Rough figures, taken from calculations and perturbed at random.

For As for Si in the film (site 13, with 6 Ti and 1 Si as neighbours) at a contact of amorphous Ti0.50Si0.50 on Si, sample 8, the approximate r2SCAN (VASP, relaxed) shift of the electron barrier is about -0.2 eV.
Based on approximate r2SCAN (VASP, relaxed), the shift of the electron barrier for the In-for-Si substitution in layer 4 of a-Ti0.50(Si,Ge)0.50/Si0.5Ge0.5 interface sample 17 (site 1, NN: 2 Ge + 2 Si) is estimated at about 0.9 eV.
With the approximate r2SCAN (VASP, unrelaxed, cells: 2) functional, the shift of the electron barrier for phosphorus substituted for silicon at site 5 (next to 1 Ti and 4 Si) in atomic layer 1 of wide sample 6 of an amorphous Ti0.50Si0.50 contact on silicon works out to about -0.08 eV.
In this work, the shift of the electron barrier for the Se-for-Si substitution in layer 2 of a-Ti0.50Si0.50/Si interface sample 14 (site 2, NN: 2 Ti + 3 Si) at the approximate r2SCAN (VASP, relaxed, force limit: 0.01) level is about 0.18 eV.
For substitutional Ga on Si site 1 (2 Ti and 4 Si neighbors) in the film of the amorphous Ti0.50Si0.50/Si contact (sample 6), the approximate r2SCAN (Ansatz, on VASP's structure) shift of the electron barrier is -0.08 eV.
Evaluating the shift of the electron barrier for a-Ti0.50(Si,Ge)0.50/Si0.5Ge0.5 (wide contact sample 9, dopant: C on Ge, plane 3, site 5, NN: 2 Ge, 2 Si) with approximate HSE06 + spin-orbit coupling gives about -0.1 eV.
For the shift of the electron barrier for Sb for Si in the film (site 7, with 4 Ti, 2 Ge and 2 Si as neighbours) at a contact of amorphous Ti0.33(Si,Ge)0.67 on Si0.5Ge0.5, sample 4, the approximate r2SCAN (VASP, relaxed) value is about 0.02 eV.
We report the approximate r2SCAN (VASP, relaxed) shift of the electron barrier for a-Ti0.62Si0.38/Si interface model 2 with Sb_Si in plane 3 (site 1, 4 Si in the first shell) as about -0.41 eV.
We report the approximate r2SCAN (VASP, relaxed) shift of the electron barrier for the amorphous Ti0.50(Si,Ge)0.50 contact to Si0.5Ge0.5 with Ge replaced by Se at film site 2 (neighbouring atoms 3 Ti, 2 Ge and 1 Si, sample 23) as about -0.1 eV.
Going by approximate r2SCAN (VASP, relaxed), the shift of the electron barrier for the antimony dopant replacing germanium at site 3 of atomic plane 1 (coordinated by 2 Ge and 2 Si) at the interface between Si0.5Ge0.5 and amorphous Ti0.50(Si,Ge)0.50, sample 7 should be about -0.27 eV.
Checked the approximate r2SCAN (VASP, relaxed) shift of the electron barrier for substitutional Se on Si site 7 (6 Ti and 2 Si neighbors) in the film of the amorphous Ti0.50Si0.50/Si contact (sample 8) and got about -0.2 eV.
We report the approximate r2SCAN (VASP, relaxed) shift of the electron barrier for selenium in place of germanium at site 3, coordinated to 4 Ti and 2 Si, inside the amorphous Ti0.50(Si,Ge)0.50 layer contacting the Si0.5Ge0.5 substrate (sample 22) as about -0.11 eV.
We report the approximate r2SCAN (Ansatz, on VASP's structure) shift of the electron barrier for the Sn-for-Si substitution in layer 4 of a-Ti0.50(Si,Ge)0.50/Si0.5Ge0.5 interface sample 13 (site 1, NN: 2 Ge + 2 Si) as about 0.13 eV.
Next is As replacing Si in atomic layer 4 of the interface between amorphous Ti0.50(Si,Ge)0.50 and Si0.5Ge0.5 (site 1, coordinated to 2 Ge and 2 Si, wide sample 3), where approximate HSE06 + spin-orbit coupling puts the shift of the electron barrier at about -0.34 eV.
In the case of the Ga-for-Si substitution in layer 4 of a-Ti0.62(Si,Ge)0.38/Si0.5Ge0.5 interface sample 1 (site 1, NN: 2 Ge + 2 Si), the shift of the electron barrier from approximate r2SCAN (VASP, relaxed, k points: 6) is 0.49 eV.
